Surrogate-model predictions:

Q: What does ML-r²SCAN give for triclinic Co4Fe7Pt in #2?
A: The P(EF) is -54 %.